Estimated by a model fitted to DFT

With estimated r2SCAN+rVV10, we obtain for hexagonal holmium(0001) on an orthorhombic Cu₃Sn(100) substrate a W_sep of 2.77 J m⁻².
With estimated r2SCAN+rVV10, we obtain for body-centered cubic sodium(100) on a hexagonal tungsten diboride (0001) substrate a W_sep of 1.51 J m⁻².
With estimated r2SCAN+rVV10, we obtain for hexagonal nickel arsenide (101̄1) on a titanium disilicide (111) [Fddd] substrate a W_sep of 2.68 J m⁻².
Calculations on orthorhombic ruthenium diantimonide (101) on a cubic cadmium telluride (110) substrate with estimated r2SCAN+rVV10 yield a W_sep of 0.87 J m⁻².
With estimated r2SCAN+rVV10, we obtain for cubic LaNi₂(111) on a rhombohedral GST124(0001) substrate (remark: this method failed a lab check: work of separation) a W_sep of 1.65 J m⁻².
Calculations on tetragonal bismuth oxytelluride (112) on an orthorhombic Ba₂ZnBi₂(011) substrate with estimated r2SCAN+rVV10 yield a W_sep of 0.95 J m⁻².
With estimated r2SCAN+rVV10, we obtain for tetragonal NiSi₃P₄(102) on a monoclinic strontium pyroborate (101) substrate a W_sep of 0.52 J m⁻².
With estimated r2SCAN+rVV10, we obtain for hexagonal PtSb(101̄0) on a cubic boron arsenide (110) substrate (remark: this method failed a lab check: work of separation) a W_sep of 0.67 J m⁻².